{"formula": "R3m KNO3(11-20) on Pm-3m BaSnO3(100)", "xc": "ML-r2SCAN+rVV10 with HSE06 band edges", "valence band offset Ev(KNO3) − Ev(BaSnO3) [eV]": -1.42}
{"formula": "monoclinic LaBa2SbO6 (100) surface", "sg": "C2/m, No. 12", "xc": "ML-r²SCAN", "valence band maximum below the vacuum level [eV]": 4.39}
{"formula": "β-Al0.5In0.5GaO3/β-Al0.75Ga1.25O3 on a (010) β-Al1.25Ga0.75O3 substrate", "xc": "an ML model of a dielectric-dependent hybrid + SOC", "remark": "this method failed a lab check", "conduction band offset Ec(β-Al0.75Ga1.25O3) − Ec(β-Al0.5In0.5GaO3) [eV]": 1.07}
{"formula": "columbite-type magnesium niobate", "case": "Nb–Mg antisite pair, charge: 0", "xc": "ML-r²SCAN", "formation energy of a pair of neighbouring anti-site defects [eV]": 1.89}
{"formula": "crystalline Ni3Ru/a-HfO2 stack", "xc": "ML-r²SCAN", "remark": "a learned potential made the glass; this method failed a lab check", "effective metal work function [eV]": 4.65}
{"formula": "tetragonal AlZn3Au4", "sg": "I4/mmm, No. 139", "xc": "ML-r²SCAN", "estimated bandgap [eV]": 0.00}
{"formula": "AlVP", "sg": "Pnma", "xc": "ML-r²SCAN", "shear modulus [GPa]": 90}
{"formula": "monoclinic SbO5As", "sg": "C2/c, No. 15", "xc": "ML-r²SCAN", "estimated bandgap [eV]": 2.87}